Learned estimates of DFT results for materials that may not exist:

(1 0 0)-oriented Bi2OS2 surface [P4/nmm] by ML-r2SCAN+rVV10 => surface energy 0.55 J/m²
(1 1 2)-oriented Hf2Zr6TaFeMoOs3 surface [P-4m2] by ML-r2SCAN meta-GGA => surface energy 2.32 J/m²
InNaSe3 [Cmc21], (111) surface by ML-r2SCAN meta-GGA => surface energy 0.23 J/m²
(2 0 1)-oriented LaMg11Ce surface [C2/m] by ML-r2SCAN meta-GGA => surface energy 0.87 J/m²